Learned estimates of DFT results for materials that may not exist (not simulated directly):

[ML-DFT-HSE06] CeVAs3 (Pbcm): estimated band-gap energy = 0.00 eV
[ML-DFT-r2SCAN] Sc4Rh7Ge6 (Im-3m): mean linear CTE at 300 K = 9.8 10⁻⁶/K
[ML-r2SCAN+rVV10] Ir₃Co₂ (C2/m): estimated band-gap energy = 0.00 eV
[ML-DFT-r2SCAN] gadolinium orthoferrite (FeGdO₃), (121) surface: valence band maximum below the vacuum level = 5.62 eV
[ML-r2SCAN+rVV10 with HSE06 band edges] rhombohedral RbLuS₂(0001) with a cubic scandium arsenide (100) overlayer (remark: this method failed a lab check): n-type barrier height = 3.08 eV
[an ML model of the study of adsorption in HSE06+D4 (starting from r2SCAN's structures)] Be₄Ni₈B₉Pt₃(122) surface (Pmmm): HSE06-D4 adsorption energy of OH = -1.34 eV
[ML-DFT-r2SCAN] AlMnGeN₃ (P2₁): estimated band-gap energy = 2.09 eV
[ML-r2SCAN+rVV10 with HSE06 band edges] rhodium(111) on an yttrium orthoaluminate (100) (orthorhombic perovskite structure) substrate: n-type barrier height = 3.70 eV
[ML-DFT-r2SCAN] AuIn₂/silicon(001) interface: interfacial energy = 0.89 J m⁻²
[ML-DFT-r2SCAN] crystalline VMg gate electrode on a-ZrO₂ (remark: a learned potential made the glass): unrelaxed work of separation = 3.00 J m⁻²
[ML-DFT-r2SCAN] PbCaF₆ (Fm-3m): formation energy from the elements = -2.96 eV per atom
[ML-DFT-HSE06] AuK₂Rb₃Sb₂ (R-3m): estimated band-gap energy = 1.61 eV
[ML-r2SCAN+rVV10 with HSE06 band edges] cubic lead sulfide (111)/hexagonal tungsten diselenide (0001) stack: valence band step from the substrate to the film = 0.98 eV
[ML-DFT-r2SCAN] La2FeRh3Ge4 (P-4m2), neutral Rh vacancy, Rh-rich: E_form = 1.68 eV
[ML-DFT-r2SCAN] Ba₂SrCaAl₃Si₆Ni₁₆(121) surface (Imm2): workfunction = 3.47 eV
[ML-DFT-HSE06] ScY₅N₆ (C2/m), Hf_Y defect (remark: further charges may be stable): E(0/+) - E_VBM = 1.06 eV
[ML-r2SCAN+rVV10] GaAuSb2 (I4/mmm): Drude plasma energy ħΩ_p = 7.42 eV
[an ML model of the study of a defect (r2SCAN, against HSE06's band edges)] GaGeO₃ (P-31m), Mo_Ge defect (remark: further charges may be stable): E_form (mid-gap Fermi level, growth conditions favoring the defect) = 1.48 eV
[ML-r2SCAN+rVV10] M'-GdTaO₄(001) on a δ-Ni₂Si(100) substrate (remark: this method failed a lab check): work of separation (WoS) = 1.59 J m⁻²
[ML-r2SCAN+rVV10] B2 TbMg(100) on a hexagonal sodium arsenide (10-10) substrate (remark: this method failed a lab check): work of separation (WoS) = 0.91 J m⁻²
[ML-r2SCAN+rVV10] cubic potassium oxide (111) on an orthorhombic Sr₂PdO₃(001) substrate (remark: this method failed a lab check): work of separation (WoS) = 0.54 J m⁻²
[ML-r2SCAN with HSE06 band edges] Mg₄Sb₂O₉ (P-3c1), Mgᵢ defect (remark: further charges may be stable): E(0/+) - E_VBM = 4.21 eV
[ML-r2SCAN+rVV10] amorphous Y-doped Nb₂O₅ (20 cation % Y) (remark: a learned potential made the glass): Young's modulus (Y) = 76 GPa
[ML-r2SCAN with HSE06 band edges] Sc₂C₃N₆ (R-3c), W_Sc defect (remark: further charges may be stable): E(0/+) - E_VBM = 2.91 eV